These calculated values have been blurred a little, so none is exact

formula & symmetry & system & functional & remark & result \\
\hline
4H-silicon carbide & P6_3mc & Al–P complex (Al_Si–P_C) & approximate DFT-HSE06 & - & pair binding energy (positive means attraction) for Fermi energy at mid-gap 0.06 eV \\
c-boron nitride & - & Be–O complex (Be_B–O_N) & approximate DFT-HSE06 & - & pair binding energy (positive means attraction) for Fermi energy at the conduction band edge 0.81 eV \\
InGaZnO4 & P2/m & N on O's site next to Sn on In's site, an ordered alloy & approximate DFT-HSE06 & N_O–Sn_In(+5) may not be converged; N_O(+4) may not be converged & pair binding energy (positive means attraction) for N_O^{4+} + Sn_In^{+} ⇌ (N_O-Sn_In)^{5+} -1.62 eV \\
monoclinic hafnium oxide & - & In–N complex (In_Hf–N_O) & approximate DFT-HSE06 & - & pair binding energy (positive means attraction) for neutral defects 1.57 eV \\
rutile germanium dioxide & P4_2/mnm & Al–Al complex (Al_Ge–Al_Ge) & approximate DFT-HSE06 & - & pair binding energy (positive means attraction) for Al_Ge^{0} + Al_Ge^{0} ⇌ (Al_Ge-Al_Ge)^{0} 0.2 eV \\
tungstenite (tungsten disulfide) & P6_3/mmc & Mo–vacancy complex (Mo_W–V_W) & approximate DFT-HSE06 & - & pair binding energy (positive means attraction) for Mo_W^{0} + V_W^{2-} ⇌ (Mo_W-V_W)^{2-} 0.05 eV \\
carbon & Fd-3m & O–O complex (O_C–O_C) & approximate DFT-HSE06 & - & pair binding energy (positive means attraction) for O_C^{-} + O_C^{-} ⇌ (O_C-O_C)^{2-} 3.98 eV \\
θ-Al2O3 & C2/m & Mg on Al's site next to N on O's site & approximate DFT-HSE06 & - & pair binding energy (positive means attraction) for Mg_Al^{-} + N_O^{0} ⇌ (Mg_Al-N_O)^{-} 0.06 eV \\
rutile tin dioxide & P4_2/mnm & Ta–vacancy complex (Ta_Sn–V_Sn) & approximate DFT-HSE06 & Ta_Sn–v_Sn(+2) can rearrange into a lower defect; the host may rearrange around Ta_Sn–v_Sn(+2); a lower state of Ta_Sn–v_Sn(+2) may be missing; Ta_Sn–v_Sn can rearrange into a lower defect; v_Sn(0) can rearrange into a lower defect; the host may rearrange around v_Sn(0); v_Sn can rearrange into a lower defect & pair binding energy (positive means attraction) for Ta_Sn^{+} + V_Sn^{0} + h⁺ ⇌ (Ta_Sn-V_Sn)^{2+} 3.06 eV \\
zircon (ZrSiO4) & - & N–P complex (N_O–P_Si) & approximate DFT-HSE06 & N_O–P_Si(+6) may not be converged; N_O(+5) can rearrange into a lower defect; N_O(+5) may not be converged; the host may rearrange around N_O(+5) & pair binding energy (positive means attraction) for Fermi energy at the valence band edge -2.23 eV \\
zinc-blende cadmium telluride & - & Na–P complex (Na_Cd–P_Te) & approximate DFT-HSE06 & - & pair binding energy (positive means attraction) for Na_Cd^{-} + P_Te^{-} ⇌ (Na_Cd-P_Te)^{2-} -0.89 eV \\
cubic yttrium oxide & Ia-3 & Hf–Zr complex (Hf_Y–Zr_Y) & approximate DFT-HSE06 & - & pair binding energy (positive means attraction) for Hf_Y^{0} + Zr_Y^{-} ⇌ (Hf_Y-Zr_Y)^{-} 0.42 eV \\